# Surrogate-model predictions for real and hypothetical materials

- neodymium gallium palladium oxide NdGaPd2O7 (P2_1/m), (20-1) slab: ML-DFT (r2SCAN) (remark: 4f levels left out) ionization energy 5.97 eV
- RbYHgO3 (P21/m), (201) surface: ML-DFT (r2SCAN) ionization energy 4.41 eV
- sodium nickel oxide NaNi2O4 (Pc), (010) slab: ML-r2SCAN+U+rVV10 ionization energy 4.98 eV
- LiZnN (lithium zinc nitride) (F-43m), (110) slab: ML-DFT (r2SCAN) ionization energy 3.63 eV
- GaTeI (Pnnm), (091) slab: ML-DFT (r2SCAN) ionization energy 5.98 eV
- AgB3As2Te2 (P63/m), (10-10) surface: ML-r2SCAN+rVV10 ionization energy 4.87 eV
- sodium dysprosium rhenium oxide Na2DyReO6 (P2_1/c), (010) slab: ML-DFT (r2SCAN) (remark: 4f levels left out) ionization energy 6.01 eV
- Ba35ZnO36 (Cm), (010) surface: ML-DFT (r2SCAN) ionization energy 2.96 eV
- ordered Sc0.5Al0.5N (R-3m), (10-14) slab: ML-DFT (LDA) ionization energy 4.11 eV
- LiAlSiTe4 (Pm), (11-2) surface: ML-DFT (r2SCAN) ionization energy 5.42 eV
- cesium silver hafnium sulfide CsAgHfS3 (P2_1/m), (010) slab: ML-DFT (r2SCAN) ionization energy 2.38 eV
- lanthanum beryllium vanadium sulfide La3BeVS7 (P6_3), (10-10) slab: ML-DFT (r2SCAN) ionization energy 4.19 eV
- copper iron aluminum oxide CuFeAlO4 (P2_1), (001) slab: ML-r2SCAN+U ionization energy 6.33 eV
- Hf3O3I2 (Cmcm), (110) surface: ML-r2SCAN+rVV10 ionization energy 3.84 eV
- Li2Sn3Cl8 (C2/m), (001) surface: ML-DFT (r2SCAN) ionization energy 6.55 eV
- Ag2HgGeSe4 (I-42m), (001) slab: ML-DFT (r2SCAN) ionization energy 5.21 eV
- MgPdTeO6 (P42nm), (100) surface: ML-DFT (r2SCAN) ionization energy 7.62 eV
- Co(C2H3O2)2·2H2O (C2/c), (100) slab: ML-r2SCAN+rVV10 ionization energy 4.43 eV
- calcium yttrium oxide Ca4Y2O7 (P-1), (001) slab: ML-r2SCAN+rVV10 ionization energy 4.72 eV
- Sc2MoO6 (P21/c), (111) surface: ML-DFT (r2SCAN) ionization energy 7.22 eV
- thallium zirconium oxide Tl2ZrO3 (P-3), (0001) slab: ML-r2SCAN+rVV10 ionization energy 4.85 eV
- barium lanthanum iridium oxide Ba3LaIrO6 (R-3c), (11-20) slab: ML-DFT (r2SCAN) ionization energy 1.87 eV
- KLaW2O8 (potassium lanthanum tungstate) (P2/c), (100) slab: ML-DFT (r2SCAN) ionization energy 5.36 eV
- MgIn2SnP4 (I-42m), (102) surface: ML-DFT (r2SCAN) ionization energy 5.48 eV
- C14H18O12S2Zn (P-1), (110) slab: ML-r2SCAN+rVV10 ionization energy 6.07 eV
- SiO(SeO3) (Pna2_1), (010) slab: ML-r2SCAN+rVV10 ionization energy 7.89 eV
- magnesium titanium nitride MgTiN2 (I4_1/amd), (100) slab: ML-DFT (r2SCAN) ionization energy 4.19 eV
- Ni(BrO3)2 (nickel bromate) (P3), (12-30) slab: ML-r2SCAN+rVV10 ionization energy 7.05 eV
- lanthanum indium telluride La3InTe6 (Cmc2_1), (110) slab: ML-DFT (r2SCAN) ionization energy 4.92 eV
- thallium copper sulfide TlCu3S2 (P2_1/c), (100) slab: ML-r2SCAN+rVV10 ionization energy 3.87 eV
- Cu3GeO5 (I4/mcm), (101) slab: ML-DFT (r2SCAN) ionization energy 6.02 eV
- cadmium nickel oxide CdNiO2 (R-3m), (01-12) slab: ML-r2SCAN+U ionization energy 5.24 eV